ML-r2SCAN + spin-orbit coupling predicts that orthorhombic Ba₄S₃Se (#65) has a coefficient α of the SOC-induced valence-band spin splitting of 0.0000 eV Å.
ML-r2SCAN + spin-orbit coupling gives trigonal Ba₃Bi₂MoO₉ (#165) a coefficient α of the SOC-induced valence-band spin splitting of 0.0000 eV Å.
ML-r2SCAN + spin-orbit coupling predicts that NH4Al(TeO3)(OH)2 (Pnma) has a coefficient α of the SOC-induced valence-band spin splitting of 0.0000 eV Å.
ML-r2SCAN + spin-orbit coupling predicts that triclinic C₁₄H₁₂S₅ (#2) has a coefficient α of the SOC-induced valence-band spin splitting of 0.0000 eV Å.
ML-r2SCAN + spin-orbit coupling gives Na2BO2(OH) (Pnma) a coefficient α of the SOC-induced valence-band spin splitting of 0.0000 eV Å.
ML-r2SCAN + spin-orbit coupling predicts that TaRuO4 (I41md) has a coefficient α of the SOC-induced valence-band spin splitting of 0.1187 eV Å.
ML-r2SCAN + spin-orbit coupling predicts that NaCuAc2Se4 (P-3m1) has a coefficient α of the SOC-induced valence-band spin splitting of 0.0000 eV Å.
ML-r2SCAN + spin-orbit coupling gives Li4ICl3 (Pmn21) a coefficient α of the SOC-induced valence-band spin splitting of 0.0951 eV Å.
ML-r2SCAN + spin-orbit coupling gives monoclinic AuNaSe₂Sr (#13) a coefficient α of the SOC-induced valence-band spin splitting of 0.0000 eV Å.
ML-r2SCAN + spin-orbit coupling gives triclinic C₆H₅AgN₂S (#2) a coefficient α of the SOC-induced valence-band spin splitting of 0.0000 eV Å.
ML-r2SCAN + spin-orbit coupling gives triclinic Ag₂CsF₁₈Nb₃ (#2) a coefficient α of the SOC-induced valence-band spin splitting of 0.0000 eV Å.
ML-r2SCAN + spin-orbit coupling predicts that monoclinic AsLi₃O₃Se (#11) has a coefficient α of the SOC-induced valence-band spin splitting of 0.0000 eV Å.
ML-r2SCAN + spin-orbit coupling gives monoclinic F₁₀K₄Sr₃ (#15) a coefficient α of the SOC-induced valence-band spin splitting of 0.0000 eV Å.
ML-r2SCAN + spin-orbit coupling predicts that Na3NiMo3O8 (C2/c) has a coefficient α of the SOC-induced valence-band spin splitting of 0.0000 eV Å.
ML-r2SCAN + spin-orbit coupling predicts that triclinic Cl₉LiNb₃Rb (#2) has a coefficient α of the SOC-induced valence-band spin splitting of 0.0000 eV Å.
ML-r2SCAN + spin-orbit coupling gives tetragonal Ge₇MoTe₁₆ (#82) a coefficient α of the SOC-induced valence-band spin splitting of 0.2850 eV Å.
ML-r2SCAN + spin-orbit coupling predicts that Cs3CePu2S6 (Pc) has a coefficient α of the SOC-induced valence-band spin splitting of 0.0773 eV Å.
ML-r2SCAN + spin-orbit coupling gives trigonal Br₉In₂Rb₃ (#164) a coefficient α of the SOC-induced valence-band spin splitting of 0.0000 eV Å.
ML-r2SCAN + spin-orbit coupling gives monoclinic Ag₂In₂Se₃Te (#5) a coefficient α of the SOC-induced valence-band spin splitting of 0.5520 eV Å.
ML-r2SCAN + spin-orbit coupling predicts that monoclinic Al₂H₃O₇P (#12) has a coefficient α of the SOC-induced valence-band spin splitting of 0.0000 eV Å.
ML-r2SCAN + spin-orbit coupling predicts that triclinic P₃H₂₄C₂₄IO₃ (#2) has a coefficient α of the SOC-induced valence-band spin splitting of 0.0000 eV Å.
ML-r2SCAN + spin-orbit coupling predicts that C17H9ReO3 (P-1) has a coefficient α of the SOC-induced valence-band spin splitting of 0.0000 eV Å.
ML-r2SCAN + spin-orbit coupling gives Ba3AlAs3 (Cmce) a coefficient α of the SOC-induced valence-band spin splitting of 0.0000 eV Å.
ML-r2SCAN + spin-orbit coupling predicts that triclinic C₁₃H₂₂B₂O₂Zn (#2) has a coefficient α of the SOC-induced valence-band spin splitting of 0.0000 eV Å.